AlAsP (P fraction 0.625)/AlAsSb (Sb fraction 0.375) heterojunction on InAs$_{0.0625}$P$_{0.9375}$(001); ML-HSE06 + SOC (remark: this method failed a lab check); valence band lineup (first layer measured from the second layer) -0.45 eV
Rb$_3$In(BrO$_3$)$_6$ (P-1); ML-hybrid DFT (HSE06); ε$_∞$ 2.76
LiDySe$_2$ (R-3m); ML-HSE06, on the structure from r2SCAN+rVV10; optical dielectric constant ε$_∞$ calculated with HSE06 5.94
Pd$_4$CuInP (P4/mmm); ML-DFT (r2SCAN); predicted band gap 0.00 eV
Pr$_2$SnPb (Cmcm); ML-r2SCAN+rVV10; bulk modulus 59 GPa
Ba3AuO4 (Pmma), (010) surface; ML-r2SCAN+rVV10; surface energy σ 0.73 J/m^2
ScZnPt$_4$Au$_2$ (I4/mmm); ML-DFT (r2SCAN); G-modulus 60 GPa
ruthenium (Ru) (P6$_3$/mmc), dilute-limit Ge incorporation; ML-DFT (r2SCAN); ΔH$_{sol}$ (elemental solute reference) 0.22 eV
LaSmSi2Se6 (R3); ML-DD-RSH-CAM with spin-orbit coupling (remark: 4f levels left out); predicted band gap 2.99 eV
(111)-oriented Ta$_2$Ru$_4$AlSn surface (Fd-3m); ML-DFT (r2SCAN); surface energy σ 2.37 J/m^2
neodymium oxysulfide (Nd$_2$O$_2$S) (P-3m1); ML-hybrid DFT (HSE06); ε$_∞$ 4.62
Zn$_{0.37}$Al$_{0.27}$Zr$_{0.27}$Ge$_{0.09}$O$_{1.495}$ glass; ML-r2SCAN with HSE06's shift (remark: a learned potential made the glass; this method failed a lab check); predicted Tauc gap 4.64 eV